Machine-learning estimates, not calculations

Pa-3 RuS2(100) on Pm-3m KZnF3(100)
functional: ML-r2SCAN+rVV10
work per unit area to separate the interface into two free surfaces: 0.83 J m⁻²

cubic CoSi₂(111) with an orthorhombic CrB(111) overlayer
functional: ML-r2SCAN+rVV10
work per unit area to separate the interface into two free surfaces: 3.34 J m⁻²

fcc Rh(111) with a pyrite-type PdSb₂(111) overlayer
functional: ML-r2SCAN+rVV10
work per unit area to separate the interface into two free surfaces: 2.87 J m⁻²

hexagonal MoSe₂(0001) with a L10 MnPt(110) overlayer
functional: ML-r2SCAN+rVV10
remark: this method failed a lab check: work of separation
work per unit area to separate the interface into two free surfaces: 0.97 J m⁻²

bcc Li(111) with a hexagonal NbN(101̄2) overlayer
functional: ML-r2SCAN+rVV10
work per unit area to separate the interface into two free surfaces: 2.77 J m⁻²

zinc-blende AlSb(110) with a CsCl-type YbIn(111) overlayer
functional: ML-r2SCAN+rVV10
remark: this method failed a lab check: work of separation
work per unit area to separate the interface into two free surfaces: 1.44 J m⁻²

Pb(111)/TaN-ended Ta₂N(112̄1) (ε-Fe2N structure)
functional: ML-r2SCAN+rVV10
remark: this method has passed no lab check, and failed one on pairs that react
reversible work per unit area to separate the interface into two free surfaces: 1.96 J m⁻²

C15 ZrW₂(110) with a B2 YAg(110) overlayer
functional: ML-r2SCAN+rVV10
work per unit area to separate the interface into two free surfaces: 3.19 J m⁻²

I4/mcm CuAl2(101) on R-3m PdCoO2(0001)
functional: ML-r2SCAN+rVV10
work per unit area to separate the interface into two free surfaces: 4.85 J m⁻²

trigonal Er₂O₂Se(0001) with a hexagonal V₂AlC(0001) overlayer
functional: ML-r2SCAN+rVV10
remark: this method failed a lab check: work of separation
work per unit area to separate the interface into two free surfaces: 2.41 J m⁻²

tetragonal LaCuOS(101) with a rutile RuO₂(100) overlayer
functional: ML-r2SCAN+rVV10
remark: this method failed a lab check: work of separation
work per unit area to separate the interface into two free surfaces: 1.76 J m⁻²

P63/mmc Ti2AlC(0001) on Imma BaPbO3(110)
functional: ML-r2SCAN+rVV10
remark: this method failed a lab check: work of separation
work per unit area to separate the interface into two free surfaces: 4.74 J m⁻²

Ag(001)/GaPO₄(011̄2) (berlinite structure)
functional: ML-r2SCAN+rVV10
remark: this method failed a lab check: a work of adhesion's change between two substrates
reversible work per unit area to separate the interface into two free surfaces: 0.54 J m⁻²

Im-3m Ta(100) on R-3m RbLaSe2(0001)
functional: ML-r2SCAN+rVV10
remark: this method failed a lab check: work of separation
work per unit area to separate the interface into two free surfaces: 0.27 J m⁻²

P63/mmc Ta2AlC(0001) on Pm-3m PrMg(111)
functional: ML-r2SCAN+rVV10
work per unit area to separate the interface into two free surfaces: 3 J m⁻²

Be(0001)/LaB₆(111) (calcium hexaboride structure)
functional: ML-r2SCAN+rVV10
remark: this method has passed no lab check, and failed one on pairs that react
reversible work per unit area to separate the interface into two free surfaces: 2.16 J m⁻²

cubic TmAu(111) with a hexagonal V₂AlC(0001) overlayer
functional: ML-r2SCAN+rVV10
work per unit area to separate the interface into two free surfaces: 3.26 J m⁻²

orthorhombic LaFeO₃(100) with a hexagonal WC(101̄1) overlayer
functional: ML-r2SCAN+rVV10
remark: this method failed a lab check: work of separation
work per unit area to separate the interface into two free surfaces: 2.95 J m⁻²

rhombohedral MgPdF₆(0001) with a γ′-Cu₃Al(001) overlayer
functional: ML-r2SCAN+rVV10
remark: this method failed a lab check: work of separation
work per unit area to separate the interface into two free surfaces: 4.6 J m⁻²

tetragonal BaTe₃(100) with a hexagonal Hf(101̄1) overlayer
functional: ML-r2SCAN+rVV10
remark: this method failed a lab check: work of separation
work per unit area to separate the interface into two free surfaces: 2.88 J m⁻²

Pm-3n Cr3Si(110) on P4/mcc TaTe4(100)
functional: ML-r2SCAN+rVV10
work per unit area to separate the interface into two free surfaces: 2.75 J m⁻²

orthorhombic ScAlN₂(110) [wurtzite (10-10)] with a γ′-Cu₃Al(100) overlayer
functional: ML-r2SCAN+rVV10
remark: this method failed a lab check: work of separation
work per unit area to separate the interface into two free surfaces: 2.01 J m⁻²

cubic SrSe(100) with an orthorhombic KO(110) overlayer
functional: ML-r2SCAN+rVV10
work per unit area to separate the interface into two free surfaces: 0.39 J m⁻²

P6/mmm TaB2(0001) on Pnma PtSi(101)
functional: ML-r2SCAN+rVV10
work per unit area to separate the interface into two free surfaces: 4.27 J m⁻²